Properties predicted by machine learning for known or invented materials (not simulated directly)

ML-r²SCAN run on Sn3GeMo4O16 (Pm) (remark: without LO-TO splitting) finished: top zone-centre optical mode = 981 1/cm
ML-r2SCAN+rVV10 run on neodymium magnesium oxide (Nd3MgO) (Pm-3m) (remark: without LO-TO splitting) finished: top zone-centre optical mode = 328 1/cm
ML-r2SCAN+rVV10 run on La2Eu6NpTeO14 (P-3m1) (remark: without LO-TO splitting) finished: top zone-centre optical mode = 616 1/cm
ML-r2SCAN+U run on MnP2O7 (P21) (remark: without LO-TO splitting) finished: top zone-centre optical mode = 1236 1/cm
ML-r²SCAN run on cesium beryllium arsenide (CsBe4As3) (R-3m) (remark: without LO-TO splitting) finished: top zone-centre optical mode = 568 1/cm
ML-r2SCAN+U run on sodium actinium plutonium oxide (Na2AcPuO6) (P21/c) (remark: without LO-TO splitting) finished: top zone-centre optical mode = 722 1/cm
ML-r2SCAN+U run on CaCrF5 (C2/c) (remark: without LO-TO splitting) finished: top zone-centre optical mode = 635 1/cm
ML-r2SCAN+rVV10 run on Rb2CuAs (C2/c) (remark: without LO-TO splitting) finished: top zone-centre optical mode = 275 1/cm